Estimates, from a fitted model

ML-estimated total thermal conductivity [W/(cm K)]
CuBiSeCl₂: 0.0082
Y₃FeO₆: 0.052
Ba₂Br₂MgO₆Se₂: 0.0113
K₂LiGaF₆: 0.0312
SrMg(GeO3)2: 0.0383
BeGeP₂: 0.56
CaAs₂: 0.0204
Yb₃Gd₅O₁₂: 0.0378
TeBr₄ (tellurium(IV) bromide): 0.0054
Gd₁.₉₅Nd₀.₀₅Hf₂O₇: 0.0169
YMn₀.₉₆Fe₀.₀₄O₃: 0.0331
Sr₄ErB₃O₁₀: 0.0156
Si₃N₃.₇₁O₀.₂₀₉Se₀.₀₁₁: 0.352
K₂La₂GeSeS₄: 0.0091
K₂Te₂Cl₃F₁₃: 0.0091
YbIn3B4O12: 0.062
KCe3Br10: 0.0063
Cs₂K₄Co₂O₅: 0.0107
GePbS₂: 0.0084
Cr₂NbClO₅: 0.0357
LiGd(WO₄)₂: 0.0303
MgAgBi: 0.127
Y₂Sn₂Se₇: 0.0093
Pd(TeO₄)₂: 0.110